Task: estimate the ML-RPBE result for the (11-1) face of scandium vanadate (ScVO4) (P2/c).
Answer: DFT-RPBE adsorption energy E_ads of N 2.27 eV

Q: What does ML-r2SCAN give for the (110) face of Y3TiPd4 (P4/mmm)?
A: The WF is 3.31 eV.

Task: estimate the ML-r2SCAN+rVV10 result for the (001) face of AlCuMo2O8 (Cm).
Answer: VBM depth below vacuum 6.28 eV

Task: estimate the ML-r2SCAN with hybrid band edges result for amorphous Si0.9B0.1O1.95 on Ge (remark: a learned potential made the glass; this method failed a lab check).
Answer: conduction-band offset (Si0.9B0.1O1.95 minus Ge) 4.47 eV